Crystal  Space group  System  Theory  E_vac − E_VBM [eV]
Zn2CoSiO5  C2/m  (11-1) surface, from the bulk band edges  ML-HSE06  6.6